Wherever a method is named below, the value is a machine-learned estimate of what it would give, not a calculation or measurement. Some random noise has been added.

For one Hf atom in an interstitial position at the Si(110) face beneath a layer of CaSi (remark: an idealized interface), the interfacial segregation energy (energy at the preferred interface site, taking the semiconductor interior as zero) at the estimated r2SCAN level of theory is about -0.98 eV.
Here the minimum segregation energy (interface minus semiconductor interior, at the most favourable site) for interstitial Zr at the junction of NiSi and SiGe(001) (remark: an idealized interface) is given by estimated r2SCAN as -2.97 eV.
The estimated r2SCAN value of the segregation energy (dopant energy at the best interface site minus that inside the semiconductor) for one Ga atom in place of a host Ge atom in the interfacial region of Ta (bcc)/Ge(111) (remark: an idealized interface) is 0.2 eV.
Estimated r2SCAN | the Al_Si substitutional defect at the interface of Si(110) with an overlayer of Ta3Sn (relaxed from COD 4123983) (remark: an idealized interface) | interfacial segregation energy | -1.8 eV
Evaluating the bulk-to-interface segregation energy for an interface between amorphous Al0.9Mg0.1O1.45 and SiGe(001) containing a substitutional B atom (remark: an idealized interface; a learned potential made the glass) with estimated r2SCAN gives -0.4 eV.
Estimated r2SCAN segregation energy for B substituting for Ge at the buried interface of Nb3Au2-covered Ge(111) (remark: an idealized interface): about -0.49 eV.
For N substituting for Si located at the Si(001)/BeAu boundary (remark: an idealized interface), the estimated r2SCAN dopant segregation energy (positive if the dopant prefers the semiconductor interior to every interface site) is -1.8 eV.
If you need the segregation energy for the Zn_Si substitutional defect at the interface that Si(001) forms with YIr (relaxed from COD 1523282) (remark: an idealized interface), estimated r2SCAN gives about -1.3 eV.
The solute segregation energy (energy with the dopant at its preferred interface site less that with it in the semiconductor) for the In_Si substitutional defect at the buried interface of Ta2C (relaxed from COD 8101059)-covered Si(001) (remark: an idealized interface), according to estimated r2SCAN, is -1.1 eV.
